ML estimates for possibly hypothetical materials

Crystal; Symmetry; Theory; G [GPa]
Nd₅Ru₁₉P₁₂; P6̄2m; ML-r²SCAN; 96
Cs2Co4OF8; P4/mmm; ML-r²SCAN; 35
AcPt6B2; P6/mmm; ML-r²SCAN; 46
Ca₃GaP; Pnma; ML-r²SCAN; 20
Ba₄Mg₇Ge₆Rh₃; P1; ML-r²SCAN; 29
NaLaNb₂O₇; Pbca; ML-r²SCAN; 53
Ca₂MoRe₂O₁₂; Aem2; ML-r²SCAN; 17
NiAg3Bi2Pd12; P4/mmm; ML-r²SCAN; 42
MnBe₂Ge₃F₁₂; Amm2; ML-r2SCAN+U; 13
CrNi9Ga2; P4/mmm; ML-r²SCAN; 96
Ta4TiNiP2; R-3m; ML-r²SCAN; 103
Zr₃TiZn₃FeSn₂; Cmmm; ML-r²SCAN; 57
Hg₃O₂(BF₄)I₂; P2₁/c; ML-r2SCAN+rVV10; 8
Sm2Gd2Cu2TiO10; P21; ML-r2SCAN+U; 69
WRu₄Al₃; I4/mmm; ML-r²SCAN; 132
Y₆BaSe₅; P2₁/m; ML-r²SCAN; 33